Estimates for ideal, clean interfaces

ML-predicted r2SCAN+rVV10 gives cubic SrTl (110) covered by cubic RuAl (111) an ideal work of separation of 2.6 J m⁻².